Machine-learning estimates, not calculations

Compound  Method  Remark  Work of separation [J/m²]
R-3 ZnTiO3(0001) on P-3m1 SrMg2As2(0001)  estimated r2SCAN+rVV10  -  1.5
RbLaSe2(10-14) with a LaMg(110) overlayer  estimated r2SCAN+rVV10  this method failed a lab check: work of separation  0.7
Ca(111) bonded to BaO-terminated BaZrO3(001) (cubic perovskite type)  estimated r2SCAN+rVV10  this method failed a lab check: a work of adhesion's change between two substrates  0.9
CaSnF6(01-12) with a TaO2(100) overlayer  estimated r2SCAN+rVV10  this method failed a lab check: work of separation  1.3
InF3(0001) with a MgCu2(111) overlayer  estimated r2SCAN+rVV10  this method failed a lab check: work of separation  2.3
ThIr5(11-21) with a Hf(10-10) overlayer  estimated r2SCAN+rVV10  -  5.4
P4132 Nb3Al2C(100) on Fd-3m Bi2Ir2O7(100)  estimated r2SCAN+rVV10  -  4.8
Ca4P2O(110) with a LaCuOSe(102) overlayer  estimated r2SCAN+rVV10  -  0.9
CaTe(100) with a FeF2(001) overlayer  estimated r2SCAN+rVV10  -  1.4
LaCuO2(11-20) with a HfN(100) overlayer  estimated r2SCAN+rVV10  this method failed a lab check: work of separation  1.6
Cmcm YSi(010) on P-43m Cu3NbS4(110)  estimated r2SCAN+rVV10  this method failed a lab check: work of separation  1.5
Pm-3m CoGa(110) on Im-3m Ra(110)  estimated r2SCAN+rVV10  -  1.7
Co2B(110) with a LaPb3(100) overlayer  estimated r2SCAN+rVV10  -  3.1
CsH(100) with a TbHg(111) overlayer  estimated r2SCAN+rVV10  this method failed a lab check: work of separation  0.8
SrTiO3(100) with an Yb(100) overlayer  estimated r2SCAN+rVV10  this method failed a lab check: work of separation  2.7
Xe(100) with an YMg(100) overlayer  estimated r2SCAN+rVV10  this method failed a lab check: work of separation  0.2
AgLaOS(102) with a CsN3(110) overlayer  estimated r2SCAN+rVV10  -  0.2
Pnnm Pd2B(101) on Pnnm Ti2Se(010)  estimated r2SCAN+rVV10  -  2.8
Pm-3m LuPd(110) on Pm-3m VRh3(110)  estimated r2SCAN+rVV10  -  4
Fe(110) on Y2SiO5(−111) (X2 oxyorthosilicate structure)  estimated r2SCAN+rVV10  this method failed a lab check: a work of adhesion's change between two substrates  1.4
In(101) bonded to Ta-terminated Ta2AlC(0001) (211 MAX type)  estimated r2SCAN+rVV10  this method has passed no lab check, and failed one on pairs that react  3.1
InTaO4(010) with a HfO2(001) [Pbca] overlayer  estimated r2SCAN+rVV10  -  2.4
R-3m MoB2(10-11) on Fm-3m CsF(100)  estimated r2SCAN+rVV10  this method failed a lab check: work of separation  0.4
Pnma SrRuO3(010) on Pa-3 PtP2(100)  estimated r2SCAN+rVV10  this method failed a lab check: work of separation  2.4
ZrH2(101) with a HfTe5(010) overlayer  estimated r2SCAN+rVV10  -  0.7
I4/mcm TiSb2(110) on P212121 ZnO2H2(010)  estimated r2SCAN+rVV10  this method failed a lab check: work of separation  1.2
ZrNi3(10-11) with a ScGe(001) overlayer  estimated r2SCAN+rVV10  -  3.6
MoSe2(0001) with a V3Sb(111) overlayer  estimated r2SCAN+rVV10  this method failed a lab check: work of separation  1.2
R-3m BaTiF6(10-10) on Pnma Sr3SiO(010)  estimated r2SCAN+rVV10  -  1.4
Rh(001) bonded to Mo2B(101) (CuAl2 type)  estimated r2SCAN+rVV10  this method has passed no lab check, and failed one on pairs that react  5.7
RbNdSe2(0001) with a Ca2AsI(10-11) overlayer  estimated r2SCAN+rVV10  -  0.3
CdZnTe2(100) [zincblende (110)] with a CaF2(110) overlayer  estimated r2SCAN+rVV10  -  0.3